Surrogate-model predictions for known or invented materials

formula  space group  functional  result
tetragonal ordered BeSi0.5Ge0.5P2  I-4  ML-r2SCAN  frequency of the strongest IR mode 565 1/cm
rhombohedral PbTiSb2O6  R-3  ML-r2SCAN shifted to the HSE06 gap  direct optical absorption onset E_onset at 1 μm⁻¹ 3.39 eV
KP5  Pnma  ML-r2SCAN  second-order elastic constant C44 12.6 GPa
trigonal HfGa2F6  P-3m1  ML-r2SCAN+rVV10  mh* (DOS) 2.18 m0